Throughout this document, values are a machine-learned model's estimates of what the named functional would produce, not calculations or measurements. Some random noise has been added.

Estimated r2SCAN segregation energy (best interface site versus semiconductor bulk, negative values favour pile-up) for one Pt atom in an interstitial position at the junction of Cd (hcp) and Si(110) (remark: an idealized interface): -1.6 eV.
Next is S substituting for Si at the plane of contact between YB₁₂ and Si(110) (remark: an idealized interface), where estimated r2SCAN puts the interface segregation energy (lowest-energy interface site minus semiconductor bulk site) at -2.4 eV.
Estimated dopant segregation energy (best interface site relative to the semiconductor interior, negative if the interface is preferred) for As substituting for Si at the interface between Al (fcc) and Si(111) (remark: an idealized interface) (estimated r2SCAN): -0.6 eV.
Within the estimated r2SCAN approximation, the dopant segregation energy for an interface between Al and Si(001) containing the Ru interstitial (remark: an idealized interface) takes the value -2.34 eV.
For N occupying one Si site where TiOs (relaxed from COD 1537945) meets Si(111) (remark: an idealized interface), the solute segregation energy (energy with the dopant at its preferred interface site less that with it in the semiconductor) expected from estimated r2SCAN is about -3.1 eV.
Question: For an extra Zn atom between lattice sites at the buried interface of NiB-covered Si(110) (remark: an idealized interface), what is the bulk-to-interface segregation energy in estimated r2SCAN? Answer: -1.89 eV.
Property: segregation energy (final minus initial energy as the dopant leaves the semiconductor interior for the best interface site); system: Be substituting for Si at the interface of Mo₃Ga on Si(001) (remark: an idealized interface); estimated r2SCAN value: -2.47 eV.
Estimated r2SCAN predicts the interface segregation energy (referenced to the dopant inside the semiconductor, negative if the best interface site attracts it) for the RhGe/Si(001) heterointerface hosting the B_i defect (remark: an idealized interface) to be -3.08 eV.
Checked the estimated r2SCAN best-site segregation energy for the Zr_i defect at the interface of Si(111) with an overlayer of Y₃Ge₅ (remark: an idealized interface) and got about -0.3 eV.
If estimated r2SCAN is used for the O interstitial at the interface that Si(001) forms with a-Y₀.₆B₀.₄O₁.₅ (remark: an idealized interface; a learned potential made the glass), the resulting segregation energy (best interface site versus semiconductor bulk, negative values favour pile-up) is -1.38 eV.
In estimated r2SCAN, the segregation energy associated with Se substituting for Si at the interface between RhGa and SiGe(110) (remark: an idealized interface) is about -1.84 eV.
In estimated r2SCAN, the segregation energy per atom (most stable interface position minus a position inside the semiconductor) associated with Ga substituting for Si located at the SiGe(001)/Ti₅Si₃ (Mn5Si3 type) boundary (remark: an idealized interface) is -0.1 eV.
Property: segregation energy per atom (most stable interface position minus a position inside the semiconductor); system: Ga substituting for Si at the V₃Ir/Si(001) interface (remark: an idealized interface); estimated r2SCAN value: about -1.1 eV.
Applied to Be substituting for Ge at the plane of contact between TiNiGa (relaxed from COD 1522447) and Ge(110) (remark: an idealized interface), estimated r2SCAN gives the bulk-to-interface segregation energy as -0.7 eV.
